Machine-learning estimates for materials that may not exist (not first-principles results).

ML-r²SCAN+rVV10 run on glassy Hf-O-N (N/(N+O) = 0.14) (remark: a learned potential made the glass) finished: Young's modulus of elasticity = 158 GPa
ML-r²SCAN+rVV10 run on Ag₃PdSe₂(110) surface (I4₁32) finished: γ_surf = 0.71 J/m²
ML-DD-RSH-CAM run on barium tungstate (BaWO₄) (I4₁/a), V_O center (remark: further charges may be stable) finished: transition level ε(+/0) measured from the VBM = 4.62 eV
an ML model of a learned potential run on glassy Si–As–Se (2 at.% Si, 23 at.% As and 75 at.% Se) finished: ρ = 4.13 g/cc
ML-r2SCAN meta-GGA run on Ba₃O₉RaTe₂ (P3̄m1) finished: G = 53 GPa
ML-r²SCAN+rVV10 with HSE06 band edges run on AlB2-type YSi₂(101̄0)/CaO(100), lattice match 2 (remark: this method failed a lab check) finished: electron Schottky barrier = 1.91 eV
ML-r²SCAN+rVV10 run on TiNbAlO6 (Cmcm), (011) surface finished: γ_surf = 1.18 J/m²
ML-HSE06 + SOC run on In0.5Ga0.5As/In0.25Al0.0625Ga0.6875As on InP(001) (remark: this method failed a lab check) finished: electron barrier from In₀.₅Ga₀.₅As into In₀.₂₅Al₀.₀₆₂₅Ga₀.₆₈₇₅As = 0.11 eV
ML-r2SCAN meta-GGA run on Al₄AuK₃ (Pmmn) finished: conduction-band effective mass = 0.47 m_e
ML-DD-RSH-CAM run on GeMgPSb (Cc), V_P center (remark: further charges may be stable) finished: transition level ε(+/0) measured from the VBM = 0.43 eV
ML-r²SCAN with hybrid band edges run on a-Dy₀.₇Nb₀.₃O₁.₈ deposited on Ga₂AsSb (remark: a learned potential made the glass; this method failed a lab check; 4f levels left out) finished: conduction band offset (Dy₀.₇Nb₀.₃O₁.₈ relative to Ga₂AsSb) = 1.91 eV
ML-r²SCAN+rVV10 with HSE06 band edges run on MoSi₂(101)/BeSe(110) (remark: this method failed a lab check) finished: electron Schottky barrier = 1.40 eV
ML-r²SCAN+D3 run on glassy Ge–Si–Te (29 at.% Ge, 13 at.% Si and 58 at.% Te) (remark: a learned potential made the glass) finished: ΔEf = 0.05 eV atom⁻¹
ML-r2SCAN meta-GGA run on F₆KMgRu (R3c) (remark: without LO-TO splitting) finished: highest-frequency Γ mode without LO–TO splitting = 596 cm-1
ML-r2SCAN meta-GGA run on Au₂Ir₃Nb₁₂Pt (Pmmm) finished: plasma frequency ωp = 2.96 eV
ML-r²SCANh run on Na2GeO3 (Pc) finished: estimated E_gap = 4.76 eV